Estimates, from a fitted model

# ML-estimated E_g [electron-volts]; ML-estimated melting point [K]; ML-estimated Debye temperature Θ_D [kelvin]
Nd4P3O4 = 1.17 1989 340
Ca9HfGe2N10 = 2.56 1781 460
monoclinic ScEu0.01Tb0.99O3 (space group C2, #5) = 5.58 2395 520
Ir0.989Pt0.009Os0.01Sb0.993S0.993 = 1.31 1826 340
GaN0.96P0.04 = 3.12 2196 630
TbMg4Bi3O10 = 3.31 1506 370
GaTlO2 = 3.16 1217 240
Na2Ge5ZnSe9 = 2.11 828 190